Rough figures, taken from calculations and perturbed at random

* diamond cubic Si (Fd-3m), complex of a Ge atom occupying a Si site and a Na interstitial: approximate HSE06 neutral-state association energy 0.11 eV
* β-Si3N4, Ge on Si's site next to a vacancy of Si: approximate HSE06 (remark: Ge_Si–v_Si can rearrange into a lower defect; v_Si can rearrange into a lower defect) binding energy of the -2 complex 0.23 eV